Surrogate-model predictions

- theta-Al2O3, single Cr interstitial with Na at an interstitial site as its nearest neighbour: estimated HSE06 (remark: shallow levels aren't counted) location of ε(+2/+1) above the valence band edge 4.17 eV
- monoclinic HfO2, Be substituting for Hf paired with an extra, interstitial N atom: estimated HSE06 (remark: shallow levels aren't counted) +1/0 level relative to the VBM 2 eV